Estimates, from a fitted model

For each compound: ML-estimated thermal conductivity [W m⁻¹ K⁻¹]; ML-estimated linear expansion coefficient [10⁻⁶/K]; ML-estimated bulk modulus B [GPa]
SiAg2S3 | 0.274, 10, 54
RbAgS | 0.81, 28, 25.9
NaTlS | 0.89, 29, 19.9
Li0.68Ag0.27Na0.03InS2 | 1.80, 13, 51
KCaF3 | 4.44, 22, 50
YLuO3 | 4.68, 8, 158
YbCa2Bi2 | 1.64, 16, 38.7
Ag3SbSe3 | 0.258, 17, 26.4
Mg24Ni2Sn9Ge4 | 6.9, 19, 51
In0.9Tl0.1N | 21.0, 4.4, 130
PdOSe (Pbca) | 11.6, 4.1, 57
BaSrBiS3F | 0.78, 18, 42.8
Dy2Yb2Lu2Si6O21 | 4.25, 3.5, 153
NaAlGeO4 | 3.64, 10, 57
CuCr1.62Sn0.38S4 | 1.72, 10, 89
Cd0.59Sr0.41F2 | 1.94, 18, 77
Co2GaO4 | 8.8, 8, 224
Tm0.864B0.096Te | 2.61, 13, 57
SbSe3Tl3 | 0.318, 22, 19.2
Gd3FeO6 | 3.56, 9, 148
Nd3Ga4.6Rh0.4O12 (Ia-3d) | 4.05, 8, 167
MgCdSn2P4 | 4.80, 5.2, 64
CsAgSe | 0.59, 28, 21.5
Bi0.9Sn0.1 (R-3m) | 6.5, 17, 35.3